Rough figures, taken from calculations and perturbed at random

1. sapphire (alumina), C_O-Ge_Al: approximate hybrid DFT (HSE06) (remark: C_O–Ge_Al(+5) may not be converged; C_O–Ge_Al(+4) may not be converged; the host may rearrange around C_O–Ge_Al(+4)) transition level above valence band (+5/+4) 1.21 eV
2. monoclinic HfO2 in P21/c, Si on Hf's site next to interstitial O: approximate hybrid DFT (HSE06) transition level above valence band (+1/0) 0.83 eV
3. 4H-silicon carbide, Ge_Si-Sc_Si: approximate hybrid DFT (HSE06) transition level above valence band (0/-1) 0.93 eV